Neural-network predictions (not calculations)

When amorphous Al44Sn36In20 oxide is calculated with ML-r2SCAN (remark: a learned potential made the glass), the low-frequency dielectric constant is 12.

We ran ML-r2SCAN on a-Si0.63Mg0.37OxNy (N/(N+O) = 0.15) (remark: a learned potential made the glass) and found that its low-frequency dielectric constant is 7.0.

When amorphous S65Zn35 oxide is calculated with ML-r2SCAN (remark: a learned potential made the glass), the low-frequency dielectric constant is 6.7.

When amorphous Si43Hf37B13Ta7 oxide is calculated with ML-r2SCAN (remark: a learned potential made the glass), the low-frequency dielectric constant is 8.